Values estimated by a neural network for possibly hypothetical materials

formula; symmetry; functional; remark; result
P-4m2 InGaP2(100) [zincblende (110)] with a P-62m TaN(11-20) overlayer, lattice match 3; -; ML-r²SCAN+rVV10 with HSE06 band edges; this method failed a lab check; Schottky barrier height for electrons 0.97 eV
Ta2V3Mo4(10-1) slab; C2/m; ML-DFT (r2SCAN); -; surface energy 3.09 J/m2
R3m InGaZnO4(11-20) with a Pnma Ru4Si3(001) overlayer; -; ML-r²SCAN+rVV10 with HSE06 band edges; this method failed a lab check; Schottky barrier height for electrons 0.02 eV
LaTa7Ti8P4N15(101) slab; P4/mmm; ML-DFT (r2SCAN); -; surface energy 1.48 J/m2